Rb3BeTl3Cl10 (Pmmn) by ML-r²SCAN+rVV10 and r²SCAN → ωLO,max 591 cm⁻¹
AgDyS2 (R-3m) by ML-r2SCAN → ωLO,max 322 cm⁻¹
Hg2AlCr3S8 (P1) by ML-r²SCAN and HSE06 → ωLO,max 415 cm⁻¹
RbSrBr3 (Pnma) by ML-r²SCAN+rVV10 and r²SCAN → ωLO,max 183 cm⁻¹
SrSn(SO4)3 (R3c) by ML-r2SCAN → ωLO,max 1328 cm⁻¹
Ba3Ca2Si5Te20Au10 (P-1) by ML-r²SCAN and r²SCAN+rVV10 → ωLO,max 391 cm⁻¹
La2Te3 (Fddd) by ML-r²SCAN+rVV10 and r²SCAN → ωLO,max 167 cm⁻¹
MnFePt2Rh2O8 (Fd-3m) by ML-r²SCAN+U and HSE06 → ωLO,max 675 cm⁻¹
CaZnNi2Se4O16 (Pm) by ML-r²SCAN+U and HSE06 → ωLO,max 985 cm⁻¹
CsTlHVO3 (C2) by ML-r²SCAN+rVV10 and r²SCAN → ωLO,max 2245 cm⁻¹
ZnMnTe4O10 (R3m) by ML-r²SCAN+U and HSE06 → ωLO,max 792 cm⁻¹
sodium tetraiodoindate (NaInI4) (P212121) by ML-r²SCAN and r²SCAN+rVV10 → ωLO,max 198 cm⁻¹
Ba3CaRhO6 (R-3c) by ML-PBEsol+U → ωLO,max 554 cm⁻¹
BiSnNbO6 (P42nm) by ML-r²SCAN+U and HSE06 → ωLO,max 755 cm⁻¹
PtSO (Amm2) by ML-r2SCAN → ωLO,max 698 cm⁻¹
KHC4S4Cl2 (P1) by ML-r2SCAN → ωLO,max 2148 cm⁻¹
Sn3O2(SeO3) (Cmc21) by ML-r²SCAN and r²SCAN+rVV10 → ωLO,max 744 cm⁻¹
Ga(OH)3 (P212121) by ML-r2SCAN → ωLO,max 3565 cm⁻¹
Cs2SiGeTe2As2 (P21) by ML-r2SCAN → ωLO,max 397 cm⁻¹
SrBaZnAs2 (Cmc21) by ML-r²SCAN+rVV10 and r²SCAN → ωLO,max 216 cm⁻¹
K2Si(OH)6 (P21/c) by ML-r2SCAN → ωLO,max 3764 cm⁻¹
Ca4AlNbO8 (P21/c) by ML-r2SCAN → ωLO,max 840 cm⁻¹
Se2SnHfO8 (Pm) by ML-r²SCAN+U and HSE06 → ωLO,max 930 cm⁻¹
C7H12N2O6 (P21) by ML-r2SCAN → ωLO,max 3548 cm⁻¹
Ba4Mg3F14 (P-62m) by ML-r2SCAN → ωLO,max 548 cm⁻¹
Ni2Ge3Bi4O14 (P-1) by ML-r2SCAN → ωLO,max 839 cm⁻¹
BaMgAsRuO6 (P-1) by ML-PBEsol+U → ωLO,max 776 cm⁻¹
neodymium phosphate (NdPO4) (P21) by ML-r2SCAN → ωLO,max 1211 cm⁻¹
Li3TlO2 (Pnma) by ML-r2SCAN → ωLO,max 667 cm⁻¹
ScTaCo2Sb2 (I-42d) by ML-r²SCAN+rVV10 and r²SCAN → ωLO,max 311 cm⁻¹
Sr3YNbPO8 (P3m1) by ML-r²SCAN+U and HSE06 → ωLO,max 1000 cm⁻¹
Ba6W3Se2N6O4 (C2) by ML-r²SCAN and HSE06 → ωLO,max 1075 cm⁻¹